crystal, space group, case, theory, remark, result
CdNiF4, "Cmmm, No. 65", -, ML-r2SCAN+U, -, m_h* 3 mₑ
SrTi4Ni4O13, "P4/n, No. 85", -, ML-r2SCAN+U, -, m_e* 3 mₑ
amorphous Ag10P74Te16, -, -, ML-r2SCAN+rVV10, a learned potential made the glass, dens. 4.3 g/cm³
Si, "Fd-3m, No. 227", sodium interstitial (Na_{i}), ML-DFT-r2SCAN, further charges may be stable, (0/+) thermodynamic transition level above the valence band edge 1.1 eV
amorphous Al45Ca20B20Na15 oxide, -, -, ML-r2SCAN+rVV10, a learned potential made the glass, dens. 2.7 g/cm³
Cu5Si3, "I4/mcm, No. 140", (001) surface plane, ML-DFT-r2SCAN, -, E_vac − E_F 4.7 eV
Y2Ag17, "P6_3/mmc, No. 194", (11-20) surface plane, ML-DFT-r2SCAN, -, specific surface energy 1.0 J/m²
NdNiB5O10, P21/c, -, ML-r2SCAN+U, -, formation enthalpy -2.7 eV per atom
Tb2AlSiSe4, P-3m1, "neutral Se vacancy, Se-rich", ML-DFT-HSE06, -, formation enthalpy 3.8 eV
I4/mmm Ca4Bi2O(001) on P2/c GdTaO4(010), -, -, ML-r2SCAN+rVV10 with HSE06 band edges, 4f levels left out, E_v(Ca4Bi2O) - E_v(GdTaO4) 5.1 eV
V2TeSe3I4, Pc, -, ML-G0W0 with spin-orbit coupling, -, estimated band-gap energy 1.8 eV
Sc2IrRe5, "R-3m, No. 166", -, ML-DFT-r2SCAN, -, shear modulus 87 GPa
Ba9Nb2(N3)N9, "P-1, No. 2", -, ML-DFT-r2SCAN, -, static dielectric constant ε_0 21
β-Al0.25In0.5Ga1.25O3/β-In0.25Ga1.75O3 on β-Al1.25In0.25Ga0.5O3(001), -, -, an ML model of a dielectric-dependent hybrid + spin-orbit coupling, this method failed a lab check, E_v(β-Al0.25In0.5Ga1.25O3) - E_v(β-In0.25Ga1.75O3) 0.2 eV
amorphous lanthanum scandium yttrium oxide (La0.53Sc0.36Y0.11O1.5), -, -, ML-DFT-r2SCAN, a learned potential made the glass, per-atom formation energy -3.4 eV per atom
Gd3BiO6, "R-3m, No. 166", -, ML-DFT-r2SCAN, -, estimated band-gap energy 2.6 eV